Estimates for ideal, clean interfaces

formula & theory & remark & W_sep [J/m2] \\
\hline
tetragonal Ni₃P (110) grown on tetragonal Co₂B (101) & ML-predicted r2SCAN+rVV10 & - & 3.77 \\
tetragonal WSi₂ (001) grown on orthorhombic Co₂Si (001) & ML-predicted r2SCAN+rVV10 & - & 4.13 \\
orthorhombic ScSi (010) grown on 413 MAX phase AlTi₄N₃ (0001) & ML-predicted r2SCAN+rVV10 & - & 2.92 \\
orthorhombic YGe₃ (001) grown on orthorhombic CsO (011) & ML-predicted r2SCAN+rVV10 & this method failed a lab check: work of separation & 0.4 \\
CsCl-type TbZn (100) grown on SiO₂ (001) [P4₃2₁2] & ML-predicted r2SCAN+rVV10 & this method failed a lab check: work of separation & 3.18 \\
tetragonal ZnGeP₂ (110) grown on cubic SrN₂O₆ (110) & ML-predicted r2SCAN+rVV10 & - & 0.31 \\
tetragonal Mo₅Si₃ (101) grown on orthorhombic NbB (010) & ML-predicted r2SCAN+rVV10 & - & 5.44 \\
Ru (0001)/orthorhombic perovskite-structured YAlO₃ (001) stack & ML-predicted r2SCAN+rVV10 & this method failed a lab check: a work of adhesion's change between two substrates & 1.78 \\
CsCl-type PrCd (110) grown on rhombohedral PdCoO₂ (0001) & ML-predicted r2SCAN+rVV10 & - & 4.42 \\
Pt (001)/cubic perovskite-structured KTaO₃ (110) stack & ML-predicted r2SCAN+rVV10 & this method failed a lab check: a work of adhesion's change between two substrates & 1.07 \\
hexagonal Ru₂B₃ (101̄0) grown on trigonal SrMg₂As₂ (101̄1) & ML-predicted r2SCAN+rVV10 & this method failed a lab check: work of separation & 1.5 \\
CaCu5-type ThIr₅ (101̄0) grown on trigonal SrGeTeO₆ (112̄0) & ML-predicted r2SCAN+rVV10 & this method failed a lab check: work of separation & 3.56 \\
tetragonal TiAl (001) grown on orthorhombic AuSn₄ (001) & ML-predicted r2SCAN+rVV10 & - & 3.23 \\
Pd (001)/lithiophosphate-structured Li₃PO₄ (110) stack & ML-predicted r2SCAN+rVV10 & this method failed a lab check: a work of adhesion's change between two substrates & 0.63 \\
R-3c RhF3(01-12) on C2/c Ta2O5(100) & ML-predicted r2SCAN+rVV10 & - & 1.47 \\
AuCu3-type TmIn₃ (111) grown on cubic CdF₂ (111) & ML-predicted r2SCAN+rVV10 & this method failed a lab check: work of separation & 1.18 \\
P4/nmm SnO(001) on Fd-3m Si(110) & ML-predicted r2SCAN+rVV10 & - & 0.92 \\
orthorhombic Cu₂SnTe₃ (121) grown on cubic TiRu (110) & ML-predicted r2SCAN+rVV10 & - & 2.43 \\
Pnma Ir2Si(100) on Pm-3m AuZn(111) & ML-predicted r2SCAN+rVV10 & - & 3.49 \\
CrB-type NiB (010) grown on orthorhombic CaAg (010) & ML-predicted r2SCAN+rVV10 & - & 2.01 \\
F-43m CdSe(111)A on P63/mmc Na3P(10-10) & ML-predicted r2SCAN+rVV10 & - & 0.76 \\
L12 NbIr₃ (100) grown on orthorhombic CaZrO₃ (010) & ML-predicted r2SCAN+rVV10 & this method failed a lab check: work of separation & 2.87 \\
P4/mbm Hf3Ge2(110) on P4/mmm CoPt(101) & ML-predicted r2SCAN+rVV10 & - & 4.01 \\
P-3m1 Sm2O2S(01-11) on I-42d CaGeN2(001) & ML-predicted r2SCAN+rVV10 & - & 1.56 \\
TiSi₂ (001) [Fddd] grown on tetragonal BaTe₃ (101) & ML-predicted r2SCAN+rVV10 & this method failed a lab check: work of separation & 1.3 \\
cubic LuMg (100) grown on tetragonal ZnGeP₂ (100) & ML-predicted r2SCAN+rVV10 & this method failed a lab check: work of separation & 3.49 \\
Cu₃Au (111)/anti-anatase-structured Mo₂N (101) stack & ML-predicted r2SCAN+rVV10 & this method has passed no lab check, and failed one on pairs that react & 2.75 \\
Fm-3m Pt(111) on Pm-3m LuPd(111) & ML-predicted r2SCAN+rVV10 & - & 4.33 \\
hexagonal TiB₂ (101̄2) grown on cubic Rb₂SnCl₆ (100) & ML-predicted r2SCAN+rVV10 & this method failed a lab check: work of separation & 1.43 \\
Pm-3m FeCo(110) on P2/c MgWO4(010) & ML-predicted r2SCAN+rVV10 & this method failed a lab check: work of separation & 0.96 \\
MAX-phase Ti₂GaN (101̄1) grown on half-Heusler ZrCoBi (100) & ML-predicted r2SCAN+rVV10 & this method failed a lab check: work of separation & 2.24 \\
orthorhombic SrSn (111) grown on δ-Ni₂Si (100) & ML-predicted r2SCAN+rVV10 & - & 2.2 \\